Machine-learning estimates, not calculations

α-Al2O3, Ge atom occupying an Al site next to a Mo_Al substitution
functional: estimated HSE06
remark: shallow levels aren't counted
thermodynamic -3/-4 level above the valence band: 7.92 eV

HfZrO4 [Pc], 1NN complex of Zn on the Zr sublattice with substitutional Zr on the Hf site, an ordered alloy
functional: ML-HSE06
remark: shallow levels aren't counted
ε(-2/-4) referenced to the valence band edge: 5.49 eV